Surrogate-model predictions

Q: What does ML-r2SCAN+rVV10 give for Pm-3m ScPt3(111) on Fd-3m ZrW2(111)?
A: The work of separation is 5.21 J/m².

Q: What does ML-r2SCAN+rVV10 give for P6/mmm TaB2(10-11) on Pm-3m HoMg(110)?
A: The work of separation is 2.86 J/m².

Q: What does ML-r2SCAN+rVV10 give for Pa-3 FeS2(100) on P63mc MgTe(11-20)?
A: The work of separation is 0.6 J/m².

Q: What does ML-r2SCAN+rVV10 give for I4/mcm Ta5Ge3(101) on I41/amd SrCu2O2(100) (remark: this method failed a lab check: work of separation)?
A: The work of separation is 2.17 J/m².

Q: What does ML-r2SCAN+rVV10 give for the tetragonal CoSn2(101)/hexagonal MnBi(10-10) interface?
A: The work of separation is 1.26 J/m².

Q: What does ML-r2SCAN+rVV10 give for the body-centered cubic Li(100)/tetragonal BaTiO3(100) interface (remark: this method failed a lab check: work of separation)?
A: The work of separation is 1.75 J/m².

Q: What does ML-r2SCAN+rVV10 give for the orthorhombic Mo2C(010)/tetragonal Pt2Si(101) interface?
A: The work of separation is 3.66 J/m².

Q: What does ML-r2SCAN+rVV10 give for F-43m ZnTe(110) on Pna21 ZnCl2(010)?
A: The work of separation is 0.5 J/m².